* Cs2ZnI4 in P21: ML-r2SCAN+rVV10 and r2SCAN largest longitudinal g 212 mV m/N
* Ce8Cr2Sn6Pb4O33 in Pc: ML-r2SCAN+U universal anisotropy index 0.084
* YNiRhIn in P1: ML-r²SCAN states at the Fermi level 0.559 per eV per atom
* monoclinic Ca$_{2}$CoFO$_{6}$ in P2$_{1}$/c: ML-r²SCAN electronic polarisability 15.6 Å³ per formula unit
* tetragonal PdIrPt$_{4}$ in P4/mmm: ML-r²SCAN resistivity times mean free path 5.59 ×10⁻¹⁶ Ω m²
* monoclinic ordered K$_{0.5}$Na$_{0.5}$Sr$_{2}$IO$_{6}$ in Cc: ML-r²SCAN estimated least direct gap slope with log volume -4.28 eV
* hexagonal boron antimonide in P6$_{3}$mc, calculated at 300 K: ML-r2SCAN+rVV10 tunnelling percent of conductivity 0.0
* LaGa6AuS10 in P1: ML-r2SCAN+rVV10 density 4.49 g/cm³